Estimates only: a machine-learned model predicted what each named method would give, and no value below is a calculation or measurement. Some random noise has been added.

Evaluating the binding energy of the complex (neutral defects, isolated defects minus complex) for the Bi-Zr pair (BiF–ZrCa) in cubic calcium fluoride (CaF2) (Fm-3m, No. 225) with estimated HSE06 hybrid DFT gives 3.2 eV.
[estimated HSE06 hybrid DFT] The binding energy of the complex (neutral pair from neutral constituents, energy released on pairing) for Fe on Sc's site next to N on O's site in cubic Sc2O3 (Ia-3) is 0.8 eV.
Question: For O on N's site next to interstitial O in beta-Si3N4 (P63/m), what is the binding energy of the complex for neutral pair from neutral constituents (energy cost of separating the pair) in estimated HSE06 hybrid DFT? Answer: about 3.5 eV.
Question: For As(S)-Co(i) in molybdenite (molybdenum disulfide) (P63/mmc), what is the binding energy (positive if they attract) (between neutral defects) in estimated HSE06 hybrid DFT? Answer: about 1.34 eV.
